Provenance: each value below was estimated by a machine-learned model emulating the named method, and none was calculated or measured. Some random noise has been added.

Turning to the C2V complex in Si after capturing the Ni_i defect, the ML-estimated HSE interstitial binding energy (relative to the existing neutral cluster and a distant neutral interstitial, positive if bound) amounts to about 2.8 eV.
Going by ML-estimated r²SCAN+rVV10, the relaxed separation energy per unit area for CuAu(101) on Ti-ended titanium diboride (0001) (aluminium diboride structure) with 12.6 atoms/nm² of oxygen between them (remark: this method has passed no lab check, and failed one on pairs that react) should be 0.9 J m-2.
Within the ML-estimated HSE approximation, the binding energy E<sub>b</sub> (isolated defects minus complex) for neutral defects for a defect pair of Si-site Br and an interstitial Zr atom in zincblende Si<sub>0.5</sub>Ge<sub>0.5</sub> (F-43m, ordered arrangement of the alloy atoms) takes the value 2.5 eV.
We report the ML-estimated r²SCAN energy of segregation (dopant at the optimal interface site minus dopant in the semiconductor) for a substitutional antimony atom at the interface that germanium(100) forms with amorphous La0.6Al0.4O1.5 (remark: an idealized interface; a learned potential made the glass) as -0.2 eV.
Turning to the osmium(0001)/PdCoO2(01-12) (delafossite structure) interface after the addition of boron at a coverage of 0.75 ML (remark: not checked against measurements), the ML-estimated r²SCAN impurity-modified work of separation amounts to 2.98 J m-2.
The short answer is that the ML-estimated r²SCAN work of separation (relaxed, with the impurity staying on whichever surface gives the lower energy) for the ruthenium(0001)-on-tantalum nitride (10-10) (tungsten carbide structure) interface carrying chlorine at 1/3 monolayer coverage (remark: not checked against measurements) is 0.1 J m-2.
According to ML-estimated r²SCAN, the interface segregation energy (lowest-energy interface site minus semiconductor bulk site) for the sodium interstitial located at the germanium(110)/platinum boundary (remark: an idealized interface) equals about -1.5 eV.
